ML-r2SCAN predicts that TiIr in contact with H-terminated diamond (001) has an interface energy of 2.1 J m-2.

ML-r2SCAN gives tetragonal Co2OsGe4 [I4_122, No. 98] a predicted bandgap energy of 0.0 eV.